All results below come from a machine-learned surrogate that estimates what the named method would give; none is a calculation or measurement. Some random noise has been added.

With estimated r2SCAN, the work of separation for the Cu(111)/TiO2-terminated SrTiO3(001) boundary decorated with 1.2e15 atoms/cm² of Ti (remark: not checked against measurements) is about 3.04 J/m².
In this work, the segregation energy (minimum dopant energy over interface sites minus its energy within the semiconductor) for Os (hcp) on Si(111) with one C atom in place of a host Si atom at the interface (remark: an idealized interface) at the estimated r2SCAN level is -1.2 eV.
If estimated HSE06 is used for the Fe–Sn complex (Fe_Si–Sn_Ge) in zinc-blende SiGe (an ordered alloy), the resulting binding energy (energy released on pairing) for neutral defects is about 0.4 eV.
Method: estimated HSE06; property: interstitial-to-cluster binding energy; structure: the defect in diamond-cubic germanium made by adding an extra Mn atom between lattice sites to the GaV complex (remark: all defects neutral); value: 3.3 eV.
